# Predictions of a model fitted to DFT for known or invented materials (not simulated directly)

At the ML-r2SCAN level, Ba3Y2WO9 [C2/c] shows a highest polar LO phonon frequency of 763 cm^-1.

At the ML-r2SCAN level, tetragonal NbReP [P4/mmm] shows a minimum unscreened ħω_p over polarizations of 4.30 eV.

According to ML-r2SCAN, tetragonal ScZr2As2 [P4/mbm] has a volume of 19.6 Å3/atom.

According to ML-r2SCAN, cubic Nb3Re2C [P4_132] has a density of 12.2 g cm⁻³.

At the ML-r2SCAN level, tetragonal Ru3Ir5 [I4/mmm] shows a VLT (10 nm film) of 8.19 %.

At the ML-r2SCAN level, K2Ca8Hf4Ti2O19 [C2/m] shows an elastic modulus c11 of 230 GPa.

At the ML-r²SCAN+rVV10 level, monoclinic Ca2CuSe4S2F30 [Pc] shows a vibrational Helmholtz free energy at 200 K of 39.9 meV atom⁻¹.

At the ML-r²SCAN with HSE06's shift level, amorphous Nb–Ti–O (18.7 at.% Nb, 11.5 at.% Ti and 69.8 at.% O) (remark: a learned potential made the glass; this method failed a lab check) shows a refractive index at 633 nm of 2.265.